orthorhombic cesium sodium cadmium telluride CsNaCdTe2 (Cccm), T/K = 300; ML-r2SCAN+rVV10; lattice thermal conductivity κl in the absence of isotopic disorder 0.76 W m-1 K-1
tetragonal intermetallic Zr2CoTa5 (P4/mmm); ML-r2SCAN; bulk modulus 160 GPa
tetragonal Tl2Be3Ge2Te4S4(110) surface (I-42m), from the bulk band edges; ML-HSE06; ionization energy 5.48 eV
monolayer MoTe2 contacted by Zn (0001); ML-r2SCAN+rVV10 with HSE06 band edges (remark: this method failed a lab check); Schottky barrier Φn 0.49 eV
Mg2NiTa2O8 (C2/c), Mg migration by the vacancy mechanism, charge: 3, path: the easiest; ML-r2SCAN on a learned potential's paths; migration barrier 1.27 eV
monoclinic thallium selenide Tl4Se3(100) surface (P21/c), from the bulk band edges; ML-HSE06; ionization energy 4.44 eV
Ba2Sr(ScO3)2 (R-3m); ML-r2SCAN; clamped-ion dielectric permittivity ε(∞) 3.77
rhombohedral lutetium nickel sulfide LuNiS3 (R-3); ML-r2SCAN+U; αV/3 at 300 K 8.7 ppm/°C
As11Sb19Se70 glass (at.%); ML-r2SCAN+rVV10 (remark: a learned potential made the glass); E_form -0.06 eV/atom
tetragonal intermetallic Pt4Cu3Au(114) surface (I4/mmm); ML-r2SCAN; Ead of S using r²SCAN -1.72 eV
cubic intermetallic Y6Ni16In7(111) surface (Fm-3m); ML-r2SCAN; specific surface energy 1.43 J m-2
BaMo2O7 (Pa-3); ML-HSE06; predicted electronic band gap 5.34 eV
(SiO2)0.726(Y2O3)0.146(Ta2O5)0.127 glass; an ML model of a learned potential; ρ_mass 4.00 g/cm³
(Al2O3)0.709(CaO)0.291 glass; ML-r2SCAN+rVV10 (remark: a learned potential made the glass); E_form -3.26 eV/atom
monoclinic scandium aluminum nitride ScAl7N8 (Cm), Nd(Sc); an ML model of the study of a defect (r2SCAN, against HSE06's band edges, with one trapped carrier's self-interaction removed) (remark: further charges may be stable); mid-gap defect formation energy in the most favourable chemical-potential limit 1.87 eV
orthorhombic Mn3GeO8(111) surface (Cmmm); ML-r2SCAN; specific surface energy 1.45 J m-2
Ac3ScTe3S3 (P-1), (100) surface; ML-r2SCAN+rVV10; specific surface energy 0.65 J m-2
film of TiCu on AlSb (110); ML-r2SCAN with HSE06 band edges (remark: this method failed a lab check); Schottky barrier Φn 0.77 eV
tetragonal LiFr5O2Si (P4/mmm); ML-r2SCAN+rVV10; formation energy -1.04 eV/atom
orthorhombic Ni3Ga4Al3Y2La4 (Pmc21); ML-r2SCAN; ωp 2.09 eV
film of P-3m1 Er2O2Se (01-11) on Fm-3m Cu (100), fit 4; ML-r2SCAN+rVV10 (remark: this method failed a lab check); interface separation energy 1.26 J m-2
orthorhombic Cu2GeO3 (Cmc21); ML-r2SCAN; isotopically pure average lattice thermal conductivity at 300 K (r2SCAN, BTE) 2.20 W m-1 K-1
tetragonal europium manganese selenide Eu2MnSe4 (I41/acd), interstitial Se (Se(i)) diffusion, path: the easiest; ML-r2SCAN+U on a learned potential's paths; migration barrier 0.29 eV
monoclinic Ti2O5S(100) surface (P21/c), from the bulk band edges; ML-HSE06; ionization energy 6.85 eV
orthorhombic Al2SiO5 (Pnnm); ML-r2SCAN, without spin-orbit coupling, over all directions; electron effective mass m* 0.47 mₑ
rhombohedral Pb3Hg3TiMgO9 (R-3m); ML-r2SCAN+rVV10; electron effective mass m* 0.57 mₑ
hexagonal samarium iron aluminum oxide Sm3FeAlO7(10-10) surface (P63); ML-r2SCAN; specific surface energy 1.20 J m-2
MgIn2GeN4 (Pmn21); ML-r2SCAN+rVV10; shear modulus G 71 GPa
tetragonal intermetallic Mn3Ni4 (I4/mmm); ML-r2SCAN; bulk modulus 156 GPa
tetragonal beryllium aluminum selenide BeAl2Se4 (I-4), Mg(Al); ML-DD-RSH-CAM (remark: further charges may be stable); acceptor level (0/-) above Ev 0.69 eV
amorphous Si63Y37 oxynitride with 34% N; an ML model of a learned potential; ρ_mass 3.73 g/cm³
trigonal cadmium indium sulfide Cd2In2S5 (P-3m1); ML-r2SCAN+rVV10; predicted electronic band gap 0.73 eV